Output of a DFT surrogate for known or invented materials (not first-principles results).

When In0.1875Al0.75Ga0.0625N/In0.25Al0.5625Ga0.1875N on GaN(10−10) is calculated with ML-HSE06 + spin-orbit coupling (remark: this method failed a lab check), the conduction band lineup (second layer measured from the first layer) is -0.32 eV.

We ran ML-HSE06 + spin-orbit coupling on the InAs0.8125Sb0.1875/AlSb heterojunction on GaSb(110) (remark: this method failed a lab check) and found that its conduction band lineup (second layer measured from the first layer) is 1.33 eV.